| Crystal | Theory | Remark | Result |
|---|---|---|---|
| Ge/GaAsP (P fraction 0.625) grown on Si₀.₈₄Ge₀.₁₆(001) | ML-HSE06 + spin-orbit coupling | this method failed a lab check | band offset CBM(GaAs₀.₃₇₅P₀.₆₂₅) − CBM(Ge) 0.13 eV |
| AlSb/In₀.₀₆₂₅Al₀.₉₃₇₅As₀.₆₂₅Sb₀.₃₇₅ grown on AlSb(110) | ML-HSE06 + spin-orbit coupling | this method failed a lab check | band offset CBM(In₀.₀₆₂₅Al₀.₉₃₇₅As₀.₆₂₅Sb₀.₃₇₅) − CBM(AlSb) -0.49 eV |
| Zn0.1875Mg0.8125S/In0.3125Al0.1875Ga0.5P on ZnSe(001) | ML-HSE06 + spin-orbit coupling | this method failed a lab check | band offset CBM(In₀.₃₁₂₅Al₀.₁₈₇₅Ga₀.₅P) − CBM(Zn₀.₁₈₇₅Mg₀.₈₁₂₅S) -0.15 eV |
| Al0.25Ga0.75Sb/In0.1875Ga0.8125Sb on InAs(001) | ML-HSE06 + spin-orbit coupling | this method failed a lab check | band offset CBM(In₀.₁₈₇₅Ga₀.₈₁₂₅Sb) − CBM(Al₀.₂₅Ga₀.₇₅Sb) -0.29 eV |